Estimates, from a fitted model

# ML-estimated highest zone-center phonon frequency [cm⁻¹]; ML-estimated melting temperature T_m [K]; ML-estimated enthalpy of formation [eV/atom]; ML-estimated thermal conductivity κ [W/(m K)]
PrFe₀.₀₉Ru₀.₉₁PdO₀.₈₅F₀.₁₅, 460 1597 -1.45 3.78
Pr4AsClO8, 796 1974 -3.21 1.70
RbOC2, 2219 847 -0.64 2.36
AlSiC₄O₄F₃, 1931 650 -1.82 4.16
Mg₂As₁.₅₅P₀.₄₅O₇, 1117 1430 -2.34 3.64
Cd₀.₂₈Mg₀.₇₂Te (F4̄3m, no. 216), 264 1315 -0.89 2.64
CsBeCO₃F, 1542 1099 -2.45 1.66
K3BiCl6, 254 763 -1.73 0.59
K2CrF6, 636 859 -2.96 1.95
Pr₃CCl₅, 492 1263 -2.19 1.09
NaSmS₂O₇, 1178 1130 -2.32 1.80
Y₁₃O₂₀, 593 2763 -3.96 13.7
PdC₂O₂, 2097 681 -0.56 5.4
CuBCCl₄O (P1̄, no. 2), 1560 366 -0.92 1.20
RbInBi₂Te₅, 160 866 -0.42 0.461
GaFe4O8, 721 1680 -1.79 7.3